Learned estimates of DFT results for real and hypothetical materials (not simulated directly).

PbSnO3/NaNb0.5Sb0.5O3, pseudomorphic on PbHfO3(001) / an ML model of a dielectric-dependent hybrid+SOC (remark: this method failed a lab check) / conduction band offset Ec(NaNb0.5Sb0.5O3) − Ec(PbSnO3) 0.01 eV
β-Al0.25In0.25Ga1.5O3/β-Al1.5In0.5O3 on β-Ga2O3(−201) / an ML model of a dielectric-dependent hybrid+SOC (remark: this method failed a lab check) / conduction band offset Ec(β-Al1.5In0.5O3) − Ec(β-Al0.25In0.25Ga1.5O3) 0.89 eV